Surrogate-model predictions

| Crystal | Theory | Remark | Work of separation [J/m²] |
|---|---|---|---|
| Pt(001) on ZrN(001) (rock salt structure) | estimated r²SCAN+rVV10 | this method has passed no lab check, and failed one on pairs that react | 3.96 |